Estimated by a model fitted to DFT

With estimated r2SCAN+rVV10, we obtain for a Pm-3m CoAl(110)/Fm-3m Mg2Ge(110) junction (remark: this method failed a lab check: work of separation) a work of separation of 2.14 J/m².

With estimated r2SCAN+rVV10, we obtain for an I4/mmm TiAl3(101)/P6/mmm HfB2(0001) junction a work of separation of 4.39 J/m².

Calculations on a Fm-3m TbTe(100)/Fm-3m Pb(100) junction with estimated r2SCAN+rVV10 yield a work of separation of 0.74 J/m².

Calculations on a P4/mmm NbRu(110)/Fm-3m PbSe(100) junction with estimated r2SCAN+rVV10 (remark: this method failed a lab check: work of separation) yield a work of separation of 2.23 J/m².

Calculations on Immm Sr2PdO3(001) on Fm-3m K2PtCl6(111) with estimated r2SCAN+rVV10 yield a work of separation of 0.63 J/m².

Calculations on Pm-3n V3Si(100) on P21/c Ba3P14(010) with estimated r2SCAN+rVV10 (remark: this method failed a lab check: work of separation) yield a work of separation of 2.3 J/m².

With estimated r2SCAN+rVV10, we obtain for a P6_3/mcm Hf5Ge3(10-11)/P-3m1 PtSe2(0001) junction a work of separation of 2.13 J/m².

With estimated r2SCAN+rVV10, we obtain for a P6_3/mmc Sr(0001)/P6/mmm VB2(10-12) junction a work of separation of 2.36 J/m².